## (001) Ti₂Fe₃As₃N₄O₄ surface [Fdd2, no. 43]
ML-DFT-r2SCAN results
r²SCAN adsorption energy of NH₃: -0.88 eV

## (015) Sc₂Ni₂V surface [Immm, no. 71]
ML-RPBE results
H adsorption energy (RPBE): -0.79 eV

## (10-17) Ca₃Pd₂ surface [R-3m, no. 166]
ML-RPBE results
RPBE adsorption energy of COOH: -1.61 eV

## (11-20) Fe₃InSn₂ surface [P-6m2, no. 187]
an ML model of the study of adsorption in HSE06 (starting from r²SCAN's structures) results
E_ad of O using HSE06: -0.24 eV

## (110) Cu₂ZrN surface [Fm-3m, no. 225]
ML-RPBE results
H adsorption energy (RPBE): -0.66 eV

## (40-1) V₅B₁₂ surface [C2/m, no. 12]
ML-RPBE results
H adsorption energy (RPBE): -0.65 eV

## La4Ni3Sc [Pmm2], (001) surface
ML-DFT-r2SCAN results
r²SCAN adsorption energy of NH₃: -0.69 eV

## Cu2ZnCdTe3S [Cm], (010) surface
ML-RPBE results
H adsorption energy (RPBE): 0.14 eV